# Learned estimates of DFT results for possibly hypothetical materials (not simulated directly)

| Crystal | Symmetry | Case | Functional | Result |
|---|---|---|---|---|
| MoO₃(100) with a SrTiO₃(110) overlayer | - | - | ML-r2SCAN+rVV10 with HSE06 band edges | CBM of SrTiO₃ relative to MoO₃ 2.31 eV |
| Ga7S10 | R32 | - | ML-r2SCAN meta-GGA | integrated IR intensity (strongest peak) 907 km/mol |
| BaLaMgO₆Ru | I-4, #82 | - | ML-r2SCAN meta-GGA | phonon free energy at 200 K 46.4 meV atom⁻¹ |
| AuH₃Zr₃ | Pm-3n, #223 | - | ML-r2SCAN meta-GGA | imaginary part of the interband dielectric function at 1.5 eV 22.3 |
| Cu₄F₁₂Sr | Immm, #71 | - | ML-r2SCAN+U | ρλ 58.0 ×10⁻¹⁶ Ω m² |
| AuEr₂Pt₄Tl₂Y₅ | Cmc2₁, #36 | - | ML-r2SCAN meta-GGA | imaginary part of the interband dielectric function at 1 eV 29.0 |
| F₁₁MnSn₃Zn | P-31c, #163 | - | ML-r2SCAN+U | slope of ln(magnetic moment) vs. ln(volume) -0.01 |
| CuNiRh | P4₂/nmc, #137 | - | ML-r2SCAN meta-GGA | DOS at E_F 0.82 per eV per atom |
| Ag₅P | C2/m, #12 | - | ML-r2SCAN meta-GGA | CIE 1976 lightness 81.1 |
| MgPtS₃ | Cmcm, #63 | - | ML-r2SCAN meta-GGA | characteristic Debye temperature Θ 327 K |
| BaBe₃O₄ | P-62c, #190 | - | ML-r2SCAN meta-GGA | longitudinal piezoelectric e constant maximised over direction 0.06 C/m² |
| AgCu₂S₄Sb | I-42m, #121 | at 300 K | ML-r2SCAN meta-GGA | coherences' conductivity κ_C as a percentage of total lattice thermal conductivity 8.3 |
| S₅SbSc₂ | C2, #5 | - | ML-r2SCAN+rVV10 | longitudinal sound velocity 4.79 km/s |
| orthorhombic copper niobate | - | - | ML-r2SCAN and HSE06 | highest polar longitudinal optical phonon frequency 902 1/cm |
| CuAu2O4 | I41/a | - | ML-r2SCAN meta-GGA | Young's modulus 126 GPa |
| AsCaCu₂Si | P4/nmm, #129 | - | ML-r2SCAN meta-GGA | mean atomic volume 16.6 A^3/atom |